C6H11BrN2O (space group P-1, no. 2)
functional: ML-r²SCAN+rVV10 shifted to the HSE06 gap
long-wavelength refractive index: 1.72

Sr3Th4Be3S16 (space group I-42d, no. 122)
functional: ML-r²SCAN shifted to the HSE06 gap
long-wavelength refractive index: 2.52

NaMgBeSi2O6F (space group P212121, no. 19)
functional: ML-r²SCAN shifted to the HSE06 gap
long-wavelength refractive index: 1.537

Ge5HF4N (space group Pnma, no. 62)
functional: ML-r²SCAN+rVV10 shifted to the HSE06 gap
long-wavelength refractive index: 2.15

Sr3Zr2VO9 (space group C2/m)
functional: ML-r²SCAN+U shifted to the HSE06 gap
long-wavelength refractive index: 2.06

CaBeS2 (space group Pna21, no. 33)
functional: ML-r²SCAN shifted to the HSE06 gap
long-wavelength refractive index: 2.15

KHgScBr6 (space group P-31c, no. 163)
functional: ML-r²SCAN+rVV10 shifted to the HSE06 gap
long-wavelength refractive index: 1.92

Ta2MnNb2O12 (space group P2/m, no. 10)
functional: ML-r²SCAN+U shifted to the HSE06 gap
long-wavelength refractive index: 2.22

C8H18Br4Al2 (space group P-1, no. 2)
functional: ML-r²SCAN+rVV10 shifted to the HSE06 gap
long-wavelength refractive index: 1.65

Li4V2O7 (space group P21/c, no. 14)
functional: ML-r²SCAN shifted to the HSE06 gap
long-wavelength refractive index: 1.89

LiLuSe2 (space group R-3m, no. 166)
functional: ML-r²SCAN shifted to the HSE06 gap
long-wavelength refractive index: 2.45

Cs2La2CeSe6 (space group C2/m, no. 12)
functional: ML-r²SCAN+rVV10 shifted to the HSE06 gap
long-wavelength refractive index: 2.23

BaCoNb2S8 (space group P-1, no. 2)
functional: ML-r²SCAN+U shifted to the HSE06 gap
long-wavelength refractive index: 3.11

CaMo2O4 (space group Cm)
functional: ML-r²SCAN+U shifted to the HSE06 gap
long-wavelength refractive index: 2.27

Rb2KCu3Bi2 (space group Cmcm, no. 63)
functional: ML-r²SCAN+rVV10 shifted to the HSE06 gap
long-wavelength refractive index: 2.90

ScPoBr (space group Pmmn, no. 59)
functional: ML-r²SCAN shifted to the HSE06 gap+SOC
long-wavelength refractive index: 2.97

Ra3InBiO6 (space group R-3c)
functional: ML-r²SCAN shifted to the HSE06 gap
long-wavelength refractive index: 2.12

YIn2GaS6 (space group P21/m, no. 11)
functional: ML-r²SCAN shifted to the HSE06 gap+SOC
long-wavelength refractive index: 2.46

Ac10Te2W3O30 (space group Immm, no. 71)
functional: ML-r²SCAN shifted to the HSE06 gap
long-wavelength refractive index: 2.04

CsSrSbBr6 (space group P312, no. 149)
functional: ML-r²SCAN+rVV10 shifted to the HSE06 gap
long-wavelength refractive index: 1.89

ZnMgTiO(PO4)2 (space group Cm, no. 8)
functional: ML-r²SCAN+U shifted to the HSE06 gap
long-wavelength refractive index: 1.79

YGa(BO3)2 (space group R-3)
functional: ML-r²SCAN shifted to the HSE06 gap
long-wavelength refractive index: 1.77

KCsCoCl4 (space group P21/m, no. 11)
functional: ML-r²SCAN+U+rVV10 shifted to the HSE06 gap
long-wavelength refractive index: 1.64

Rb2InP2S7 (space group C2/m, no. 12)
functional: ML-r²SCAN+rVV10 shifted to the HSE06 gap
long-wavelength refractive index: 2.11